## K₀.₅Ag₀.₅NbO₃/SrTiO₃ interface, coherently strained to (001)-oriented SrZrO₃
an ML model of a dielectric-dependent hybrid + SOC results
remark: this method failed a lab check
VBO (K₀.₅Ag₀.₅NbO₃ relative to SrTiO₃): 0.1 eV

## β-Al₀.₂₅In₀.₅Ga₁.₂₅O₃/β-In₀.₅Ga₁.₅O₃ interface, coherently strained to (010)-oriented β-Al₀.₂₅Ga₁.₇₅O₃
an ML model of a dielectric-dependent hybrid + SOC results
remark: this method failed a lab check
VBO (β-Al₀.₂₅In₀.₅Ga₁.₂₅O₃ relative to β-In₀.₅Ga₁.₅O₃): 0.1 eV